These calculated values have been blurred a little, so none is exact.

The approximate r2SCAN (Ansatz, on a learned potential's structure, mesh ang: 32) GB segregation energy E$_{seg}$ per defect for a (10$\bar{1}$5) grain boundary of ruthenium whose interstitial holes 1 and 3 are both filled by C is -1.24 eV.
In this work, the binding energy of the complex for neutral pair from neutral constituents (isolated defects minus complex) for a tungsten dopant on a hafnium site paired with an interstitial hydrogen atom in monoclinic HfZrO$_{4}$ (Pc, modeled as an ordered alloy) at the approximate HSE06 level is about 1.3 eV.
Question: For CdZnTe$_{2}$ (100) [zincblende (110)] on a SnSe (010) [Cmcm] substrate, what is the valence band discontinuity ΔE$_{v}$ (positive if higher in CdZnTe$_{2}$) in approximate r2SCAN+rVV10 with HSE06 band edges? Answer: -0.3 eV.
The approximate HSE06 functional places the binding energy of the complex for neutral pair from neutral constituents (isolated defects minus complex) for interstitial F next to interstitial H in monoclinic ZrO2 (P21/c) (remark: F_i–H_i can rearrange into a lower defect; the host may rearrange around F_i(0); F_i can rearrange into a lower defect) at 4.5 eV.
Going by approximate r2SCAN+rVV10 with HSE06 band edges, the conduction band discontinuity ΔE$_{c}$ (positive if higher in Bi$_{2}$Te$_{3}$) for a Bi$_{2}$Te$_{3}$/InSe van der Waals heterostructure should be -0.23 eV.
The approximate r2SCAN functional places the binding energy of the complex for (C$_\text{B}$–O$_\text{N}$)$^{0}$ formed from C$_\text{B}^{0}$ + O$_\text{N}^{0}$ (isolated defects minus complex) for a carbon dopant on a boron site paired with an oxygen dopant on a nitrogen site in h-BN (P6$_{3}$/mmc) at about 1.64 eV.
According to approximate r2SCAN+rVV10 with HSE06 band edges, the valence band discontinuity ΔE$_{v}$ (positive if higher in InNbO$_{4}$) for InNbO$_{4}$ (110) on a PbS (110) substrate equals about -2.73 eV.
Evaluating the diffusion activation energy Q for diffusion of nickel-site cobalt via nickel vacancies in fcc Ni (Fm$\bar{3}$m) with approximate r2SCAN gives 3.30 eV.
Here the work per unit area to separate the interface into two free surfaces for PbS (100) on Ba$_{5}$Ta$_{4}$O$_{15}$ (0001) is given by approximate r2SCAN+rVV10 as 0.87 J m⁻².
Here the metastable charge-state transition level (+/0) referenced to the VBM for a gallium dopant on an aluminum site paired with an interstitial hydrogen atom in theta-Al$_{2}$O$_{3}$ is given by approximate HSE06 as 6.01 eV.
If approximate r2SCAN is used for the C impurity in Cu at T = 700 K, the resulting Gibbs energy of GB segregation is -0.4 eV.
Density functional theory with approximate r2SCAN (Ansatz, unrelaxed) puts the impurity segregation energy from the bulk for sample 2 of the junction between Si$_{0.5}$Ge$_{0.5}$ and amorphous Ti$_{0.33}$(Si,Ge)0.67 with B in place of Ge (atomic layer 1, site 3, first coordination shell: 1 Ti, 2 Ge, 1 Si) at 0.58 eV.
The n-type Schottky barrier obtained with approximate r2SCAN with HSE06 band edges for ScNi2Ga on N-terminated diamond(111) (remark: this method failed its lab check) is 0.16 eV.
The approximate r2SCAN three-dimensional diffusion barrier (upper limit) for interstitial gold (Au$_\text{i}$) diffusion in monoclinic ZrO$_{2}$ (P2$_{1}$/c, +3 charge state) is about 4.05 eV.
Result for an As2Te3(001)/Ag2BaSnSe4(010) stack, approximate r2SCAN+rVV10 with HSE06 band edges level, conduction band discontinuity ΔE$_{c}$ (positive if higher in As$_{2}$Te$_{3}$): 0.12 eV.
